| Crystal | Symmetry | Functional | Result |
|---|---|---|---|
| Cr contact to Ge(110) | - | ML-DFT (r2SCAN) | interface energy 1.44 J/m² |
| BaAg2V4O12 | P4/nbm | ML-hybrid DFT (HSE06) | energy of formation -2.23 eV per atom |